All values below are estimates from a machine-learned model of what the named method would give, not calculations or measurements. Some random noise has been added.

For reference, the ML-predicted r2SCAN+rVV10 impurity-modified work of separation for Pt(001) in contact with β-silicon nitride-type Si3N4(0001) across an interface containing P at a coverage of 1/2 ML (remark: this method failed its lab check) is 1.2 J/m².
Turning to the Pd(111)/Si3N4(10-10) (β-silicon nitride structure) interface after the addition of Cl at a dose of 5.7e14 cm^-2 (remark: not checked against measurements), the ML-predicted r2SCAN relaxed separation work (lower of the values for leaving the impurity on the film or on the substrate) amounts to about 0.6 J/m2.
The ML-predicted r2SCAN+rVV10 number for the relaxed work of adhesion of the Ag(111)/Fe2P-type Pd2Si(11-21) interface with 2.8 Cl atoms per square nanometre (remark: this method has passed no lab check, and failed one on pairs that react) is 1.3 J/m².
Based on ML-predicted r2SCAN+rVV10, the relaxed separation work (lower of the values for leaving the impurity on the film or on the substrate) for an interface holding C impurities at 9.2e14 cm⁻² between Ag(001) and Ta2B(101) (CuAl2 structure) (remark: this method has passed no lab check, and failed one on pairs that react) is estimated at about 1.5 J/m2.
The short answer is that the ML-predicted r2SCAN+rVV10 relaxed adhesion energy (work per area to split the interface, minimized over which surface keeps the impurity) for the In(101)/C40-type NbSi2(0001) boundary decorated with 8.8 atoms of N per square nanometre (remark: this method has passed no lab check, and failed one on pairs that react) is about 1.0 J/m2.
The ML-predicted r2SCAN+rVV10 prediction for the work of separation (relaxed separated slabs minus the joined interface, per unit area, with the impurity on its preferred side) of an overlayer of Al(001) on B-ended AlB2(0001) (aluminium diboride structure) with H impurities at 5.4e14 cm⁻² at the buried interface (remark: this method has passed no lab check, and failed one on pairs that react) is 2.1 J/m2.
In the case of the Pt(111)/ZnO(11-20) (wurtzite structure) interface with Si at 0.62 monolayer coverage (remark: this method failed a lab check: a work of adhesion's change between two substrates), the relaxed film-substrate work of separation from ML-predicted r2SCAN+rVV10 is about 2.6 J/m2.
